Estimated by a model fitted to DFT

Ge-I, complex of a single K interstitial and substitutional C on the Ge site at nearest-neighbour separation by surrogate HSE06 → association energy for C_Ge(0) + K_i(+1) → C_Ge–K_i(+1) -0.05 eV
tungstenite (WS2) [P63/mmc], Ti-on-W substitution with Re occupying one W site as its nearest neighbour by surrogate HSE06 → binding energy (attraction positive) for Re_W(+1) + Ti_W(-2) → Re_W–Ti_W(-1) 0.98 eV
wurtzite ZnO [P63mc], S at an O site next to Sn replacing a Zn atom by estimated HSE06 → binding energy for S_O(0) + Sn_Zn(+1) + e⁻ → S_O–Sn_Zn(0) -0.01 eV
wurtzite AlN, first-neighbour pair formed by Zr at a site normally held by Al and As occupying one N site by ML-estimated HSE06 → binding energy (positive if they attract) (Fermi level at the conduction band's bottom) 0.69 eV
α-quartz GeO2 [P3121], nearest-neighbor pair of an extra, interstitial F atom and a Be_Ge substitution by ML-predicted HSE06 → energy lowering upon pairing, Be_Ge(-2) + F_i(-1) → Be_Ge–F_i(-3) -1.46 eV
monoclinic HfO2 [P21/c], nearest-neighbour configuration of one F atom in an interstitial position and a single Mn interstitial by surrogate HSE06 → binding energy, neutral complex from neutral partners 2.78 eV
InGaZnO4 [P2/m], Li_Zn-Sr_Zn complex, an ordered alloy by ML-estimated HSE06 → association energy for Li_Zn(0) + Sr_Zn(0) → Li_Zn–Sr_Zn(0) 0.35 eV
zinc-blende InP, B on In's site next to Sn on In's site by surrogate HSE06 → binding energy with the Fermi level at the conduction band's bottom -0.03 eV
C [Fd-3m], iron atom at an interstitial site next to a hydrogen atom at an interstitial site by ML-HSE06 → charge-conserving binding energy for Fe_i(0) + H_i(0) → Fe_i–H_i(0) 2.69 eV
wurtzite BeO, complex of O on the Be sublattice and Mg on the Be sublattice at nearest-neighbour separation by ML-HSE06 → Fermi-level-dependent binding energy at mid-gap 0.93 eV
bulk 2H-MoS2, lutetium replacing a molybdenum atom next to rhenium replacing a molybdenum atom by estimated HSE06 → charge-conserving binding energy for Lu_Mo(-1) + Re_Mo(+1) → Lu_Mo–Re_Mo(0) 0.43 eV
alpha-Al2O3 [R-3c], bromine substituting for oxygen paired with yttrium in place of one aluminum atom by surrogate HSE06 → neutral binding energy 0.56 eV